Estimated by a model fitted to DFT

Calculations on Mo3Ge(111) [Pm-3n]/AcH2(111) [Fm-3m] with surrogate r2SCAN+rVV10 yield a work of separation of 2.68 J/m². With surrogate r2SCAN+rVV10, we obtain for ScAlO3(100) [Pnma]/ZnSnAs2(110) [I-42d] a work of separation of 0.61 J/m². Calculations on YSb(100) [Fm-3m]/V8N(110) [P42/mnm] with surrogate r2SCAN+rVV10 yield a work of separation of 2.6 J/m². Calculations on TiAl3(001) [I4/mmm]/TaS2(0001) [P63/mmc] with surrogate r2SCAN+rVV10 yield a work of separation of 2.09 J/m². With surrogate r2SCAN+rVV10, we obtain for YB2(10-11) [P6/mmm]/CoSn2(101) [I4/mcm] a work of separation of 1.98 J/m². Calculations on TaO2(100) [P42/mnm]/NiSb(10-10) [P63/mmc] with surrogate r2SCAN+rVV10 yield a work of separation of 0.81 J/m². With surrogate r2SCAN+rVV10, we obtain for Ag3PS4(100) [Pmn21]/ZrO2(11-1) [P21/c] a work of separation of 0.62 J/m². With surrogate r2SCAN+rVV10, we obtain for Fm-3m Pd(111) on I4/mcm Mo2B(211) a work of separation of 4.68 J/m². With surrogate r2SCAN+rVV10, we obtain for V3Si(100) [Pm-3n]/Ti3B4(001) [Immm] a work of separation of 3.5 J/m². Calculations on Ta5Ge3(110) [I4/mcm]/Pd2Ge(11-21) [P-62m] with surrogate r2SCAN+rVV10 yield a work of separation of 3.72 J/m². Calculations on P21/m Ir4Si5(001) on R-3m PdCoO2(0001) with surrogate r2SCAN+rVV10 yield a work of separation of 5.17 J/m². Calculations on V3Ge(100) [Pm-3n]/Pt3Ge(101) [I4/mcm] with surrogate r2SCAN+rVV10 yield a work of separation of 4.25 J/m². With surrogate r2SCAN+rVV10, we obtain for C2/m TaAs2(20-1) on Pm-3n Mo3Ga(110) a work of separation of 3.44 J/m². Calculations on Sc(0001) in contact with MoB2(10−14) with surrogate r2SCAN+rVV10 (remark: this method has passed no lab check, and failed one on pairs that react) yield a work of separation of 4.25 J/m². Calculations on TiN(100) [Fm-3m]/SnSe(010) [Cmcm] with surrogate r2SCAN+rVV10 (remark: this method failed a lab check: work of separation) yield a work of separation of 0.98 J/m². Calculations on Pd7Se2(001) [P21/c]/Ti2GaN(0001) [P63/mmc] with surrogate r2SCAN+rVV10 yield a work of separation of 4.33 J/m². Calculations on Mo3Te4(10-11) [R-3]/ZnO2H2(001) [P212121] with surrogate r2SCAN+rVV10 (remark: this method failed a lab check: work of separation) yield a work of separation of 0.79 J/m². Calculations on Fm-3m Pt(100) on Pm-3m TmAu(110) with surrogate r2SCAN+rVV10 yield a work of separation of 4.6 J/m². With surrogate r2SCAN+rVV10, we obtain for ZrRu(100) [Pm-3m]/Nb2Se(001) [C2/m] a work of separation of 2.82 J/m². With surrogate r2SCAN+rVV10, we obtain for Cr(100) [Im-3m]/Sr3As4(110) [Fdd2] (remark: this method failed a lab check: work of separation) a work of separation of 2.17 J/m². Calculations on Ir(111) [Fm-3m]/Nb5B6(010) [Cmmm] with surrogate r2SCAN+rVV10 yield a work of separation of 5.67 J/m². Calculations on R-3m HgIn(11-20) on P63/mmc Ti2InN(0001) with surrogate r2SCAN+rVV10 yield a work of separation of 2.95 J/m². With surrogate r2SCAN+rVV10, we obtain for Cu(100) [Fm-3m]/ZnSnF6(11-20) [R-3] (remark: this method failed a lab check: work of separation) a work of separation of 0.86 J/m². Calculations on I4/mmm ZrAl3(001) on P42/mnm Ti2N(110) with surrogate r2SCAN+rVV10 yield a work of separation of 3.36 J/m².